Surrogate-model predictions

4H-silicon carbide (space group P6_3mc), V_{Si}-mediated Co_{Si} diffusion, q=-1 / estimated HSE06 / migration barrier 3.97 eV
wurtzite aluminum nitride (space group P6_3mc), scandium–calcium complex (Sc_{Al}–Ca_{Al}) / estimated HSE06 (remark: shallow levels aren't counted) / trap level Et − Ev (1-/0) 1.08 eV
diamond cubic Si (space group Fd-3m), interstitial Cu next to interstitial H / estimated HSE06 (remark: shallow levels aren't counted) / trap level Et − Ev (0/2+) 0.04 eV
zinc-blende InP (space group F-43m), Al on In's site next to Y on In's site / ML-estimated HSE06 / pairing energy for p-type limit, EF = Ev (energy released on pairing) 0 eV
zinc-blende SiGe (space group F-43m), Mg on Si's site next to interstitial Mn, an ordered alloy / ML-HSE06 / pairing energy for n-type limit, EF = Ec (energy released on pairing) 0.8 eV
monoclinic hafnium oxide (space group P2_1/c), copper–selenium complex (Cu_{i}–Se_{O}) / ML-estimated HSE06 (remark: shallow levels aren't counted) / trap level Et − Ev (4+/6+) 0.73 eV
alpha-alumina (space group R-3c), zinc–beryllium complex (Zn_{Al}–Be_{Al}) / surrogate HSE06 (remark: shallow levels aren't counted) / trap depth Ec − Et (1+/2+) 7.92 eV
beta-gallium oxide (space group C2/m), molybdenum–carbon complex (Mo_{Ga}–C_{O}) / ML-predicted HSE06 / pairing energy for (C_{O}–Mo_{Ga})′ from C_{O}′ + Mo_{Ga}^{×} (energy released on pairing) 1.1 eV